Estimated by a model fitted to DFT

1. cubic GaP(110) grown on orthorhombic KAuO2(011): surrogate r2SCAN+rVV10 work of separation 0.7 J/m²
2. Pm-3m Fe4N(110) on P63/mmc Mg(0001): surrogate r2SCAN+rVV10 work of separation 2 J/m²
3. orthorhombic SrSn(111) grown on tetragonal PtS(110): surrogate r2SCAN+rVV10 (remark: this method failed a lab check: work of separation) work of separation 2.2 J/m²
4. P6/mmm CoSn(20-21) on P42/mnm TaO2(100): surrogate r2SCAN+rVV10 work of separation 1.4 J/m²
5. cubic NiMnSb(111) grown on tetragonal PtS(101): surrogate r2SCAN+rVV10 (remark: this method failed a lab check: work of separation) work of separation 2.6 J/m²
6. Al(001) on bixbyite-type Y2O3(110): surrogate r2SCAN+rVV10 (remark: this method failed a lab check: a work of adhesion's change between two substrates) work of separation 1.3 J/m²
7. I41/amd Sn(101) on Pna21 ZnCl2(110): surrogate r2SCAN+rVV10 (remark: this method failed a lab check: work of separation) work of separation 0.5 J/m²
8. bcc Cs(100) grown on cubic PbS(110): surrogate r2SCAN+rVV10 (remark: this method failed a lab check: work of separation) work of separation 0.7 J/m²